Rough figures, taken from calculations and perturbed at random.

We consider Ruᵢ diffusion in θ-alumina (q=+1, unpaired electrons: 1), for which the approximate DFT (r2SCAN) upper limit of the migration energy within the (2 0 1̄) plane is 2.78 eV.
Within approximate DFT (r2SCAN), the upper limit of the migration energy within the (2 0 1̄) plane for He migration by the interstitial mechanism in Al2O3 (C2/m, θ-phase, charge 0) comes to about 1.64 eV.
For reference, the approximate DFT (r2SCAN) upper bound on the 3D migration barrier for Fe migration by the interstitial mechanism in Al2O3 (C2/m, θ-phase, charge +3, unpaired electrons: 5) is 1.7 eV.
Result for Sn-vacancy-assisted migration of Sn-site Nb in rutile tin dioxide (q=-3), approximate DFT (r2SCAN) level, upper bound on the 3D migration barrier: 4.53 eV.
